Neural-network predictions for possibly hypothetical materials (not calculations)

ML-HSE06 on a learned potential's paths predicts that Al migration by the vacancy mechanism in ZnAl2GeP4 in I-4 (charge: 2, path: the easiest) has a migration barrier of 1.8 eV.
ML-r2SCAN+U predicts that ZnCoCrO4 in P4122 (300 K) has an isotopically pure lattice thermal conductivity of 38 W/(m K).
ML-r2SCAN meta-GGA predicts that a (0 1 0)-oriented surface of Al7O2F17 in Cc has an ionization energy of 8.8 eV.
ML-r2SCAN+rVV10 gives amorphous 94HfO2·6SiO2 (remark: a learned potential made the glass) a formation energy of -3.7 eV/atom.
ML-r2SCAN with HSE06 band edges predicts that Ni2In3 on ZnO(10-10) (remark: this method failed a lab check) has an electron barrier of 0.1 eV.
ML-r2SCAN, quasi-harmonic to first order predicts that Ta5Zn9In6 in P-6m2 has a mean linear thermal expansion at 300 K by r2SCAN of 13 10⁻⁶/K.
ML-r2SCAN meta-GGA predicts that the (11-20) surface of Sc6AlSn2 in P-62m has a work function of 3.5 eV.
ML-HSE06 + spin-orbit coupling gives the interface of AlSb with In0.375Al0.5625Ga0.0625P on GaAs(001) (remark: this method failed a lab check) a hole barrier from the first layer into the second of 1.5 eV.
ML-r2SCAN meta-GGA predicts that the (10-12) surface of MgCoB4 in P6/mmm has a work function of 4.5 eV.
ML-HSE06 hybrid DFT gives Ca3Al2N4 in Pnnm an electronic permittivity of 4.7.
an ML model of a learned potential gives amorphous Al0.69Si0.23Sc0.08O0.947N0.446 a density of 3.0 g/cm³.
ML-r2SCAN meta-GGA predicts that KGaH4 in Pnma has a static dielectric constant of 7.
ML-r2SCAN meta-GGA predicts that a crystalline RuTa gate on amorphous ZrO2, with 4.5 O/nm² at the interface (remark: a learned potential made the glass) has a unrelaxed work of separation of 3.5 J/m².
ML-r2SCAN meta-GGA predicts that beryllium titanate (BeTiO3) in Pm has an electronic permittivity of 4.9.
ML-r2SCAN meta-GGA gives LaYMoIrRu in P1 a predicted band gap of 0.0 eV.
ML-GW (G₀W₀@r2SCAN) gives La3NbO7 in Cmcm a predicted band gap of 4.9 eV.